Surrogate-model predictions for possibly hypothetical materials (not simulated directly).

Within ML-DFT (r2SCAN), KAc2Hf3B8O2 (P-3m1) is found to have a shear modulus of 105 GPa.

cubic Li2S(111) on orthorhombic NdRhO3(100) was studied in ML-r²SCAN+rVV10 (remark: this method failed a lab check), where its work of separation W_sep equals 1.03 J/m2.

Cu3Hf on a-HfO2, with 4.5 interfacial O atoms per nm² was studied in ML-DFT (r2SCAN) (remark: a learned potential made the glass; this method failed a lab check), where its effective work function (EWF) equals 4.04 eV.

HfMo2 on AlN(0001) was studied in ML-r²SCAN with HSE06 band edges (remark: this method failed a lab check), where its Schottky barrier Φ_n equals 3.05 eV.